Machine-learning estimates, not calculations

When Y2C(0001)/RbPrSe2(10-14) is calculated with ML-estimated r²SCAN+rVV10 (remark: this method failed a lab check: work of separation), the interfacial work of separation is 1 J m-2.
When NbIr3(100)/AlGaAs2(100) [zincblende (110)] is calculated with ML-estimated r²SCAN+rVV10 (remark: this method failed a lab check: work of separation), the interfacial work of separation is 3.5 J m-2.
When BaNb4O6(001)/PdCoO2(0001) is calculated with ML-estimated r²SCAN+rVV10, the interfacial work of separation is 3.2 J m-2.
When W5Si3(101)/V3S(101) is calculated with ML-estimated r²SCAN+rVV10, the interfacial work of separation is 4.4 J m-2.
We ran ML-estimated r²SCAN+rVV10 on LaS(100)/VB(010) and found that its interfacial work of separation is 2.3 J m-2.
When ScSe(100)/BaZrO3(100) is calculated with ML-estimated r²SCAN+rVV10 (remark: this method failed a lab check: work of separation), the interfacial work of separation is 0.7 J m-2.
When Rh(110)/BaMoO4(101) is calculated with ML-estimated r²SCAN+rVV10 (remark: this method failed a lab check: work of separation), the interfacial work of separation is 0.9 J m-2.
We ran ML-estimated r²SCAN+rVV10 on HfSi2(021)/Au(111) and found that its interfacial work of separation is 2.4 J m-2.
We ran ML-estimated r²SCAN+rVV10 on Ca-terminated CaZrO3(010) covered by Zr(0001) (remark: this method failed a lab check: a work of adhesion's change between two substrates) and found that its interfacial work of separation is 1.7 J m-2.
We ran ML-estimated r²SCAN+rVV10 on NiMnSb(111)/TeO3(01-12) (remark: this method failed a lab check: work of separation) and found that its interfacial work of separation is 5.4 J m-2.
When Mo2GaC(0001)/MnS(100) is calculated with ML-estimated r²SCAN+rVV10 (remark: this method failed a lab check: work of separation), the interfacial work of separation is 2.3 J m-2.
We ran ML-estimated r²SCAN+rVV10 on RuGe(100)/BaTe(100) and found that its interfacial work of separation is 1.4 J m-2.
We ran ML-estimated r²SCAN+rVV10 on BaMg2P2(0001)/KInTe2(100) and found that its interfacial work of separation is 0.4 J m-2.
We ran ML-estimated r²SCAN+rVV10 on Fm-3m TiN(100) on Cmcm CaPtO3(001) (remark: this method failed a lab check: work of separation) and found that its interfacial work of separation is 2 J m-2.
We ran ML-estimated r²SCAN+rVV10 on Hf2S(0001)/WB2(0001) and found that its interfacial work of separation is 5.9 J m-2.
When Cu(100)/MgPdF6(0001) is calculated with ML-estimated r²SCAN+rVV10 (remark: this method failed a lab check: work of separation), the interfacial work of separation is 2.8 J m-2.
When cubic NbN(100)/Cu3Au(111) is calculated with ML-estimated r²SCAN+rVV10, the interfacial work of separation is 2 J m-2.
When AlInAs2(100) [zincblende (110)]/ScTaO4(110) is calculated with ML-estimated r²SCAN+rVV10, the interfacial work of separation is 0.9 J m-2.
We ran ML-estimated r²SCAN+rVV10 on BaS3(101)/InSe(0001) [P63/mmc] and found that its interfacial work of separation is 0.3 J m-2.
When Ir(100)/AlP(100) is calculated with ML-estimated r²SCAN+rVV10 (remark: this method failed a lab check: work of separation), the interfacial work of separation is 4.5 J m-2.
When MnGa(001)/SrRuO3(010) is calculated with ML-estimated r²SCAN+rVV10, the interfacial work of separation is 5 J m-2.
We ran ML-estimated r²SCAN+rVV10 on HgPo(100)/Cu2ZnGeSe4(001) (remark: this method failed a lab check: work of separation) and found that its interfacial work of separation is 0.6 J m-2.
We ran ML-estimated r²SCAN+rVV10 on HoTl(111)/α-W(110) and found that its interfacial work of separation is 3.1 J m-2.
When Pm-3m LuMg(110) on R-3c InF3(01-12) is calculated with ML-estimated r²SCAN+rVV10 (remark: this method failed a lab check: work of separation), the interfacial work of separation is 4.1 J m-2.